Learned estimates of DFT results for real and hypothetical materials (not first-principles results).

CaGePb6I8Br8 [C2] was studied in ML-HSE06 hybrid DFT, where its estimated energy gap equals 3.13 eV.
Nd5Al2In5Ir3 [P-42m] was studied in ML-r2SCAN meta-GGA, where its ħω_p equals 2.41 eV.